Learned estimates of DFT results for real and hypothetical materials (not calculations)

ML-r2SCAN+rVV10 predicts that amorphous La50Hf28Ag12Ta10 oxide (remark: a learned potential made the glass) has a density (d) of 7.52 g/cc. ML-r2SCAN+rVV10 predicts that amorphous Ti79Hf12Zr9 oxide (remark: a learned potential made the glass) has a density (d) of 4.84 g/cc.